Surrogate-model predictions

formula & functional & remark & interfacial work of separation [J m-2] \\
\hline
hexagonal Sr(10-10)/monoclinic MgV$_2$O$_6$(10-1) stack & ML-predicted r2SCAN+rVV10 & this method failed a lab check: work of separation & 2.44 \\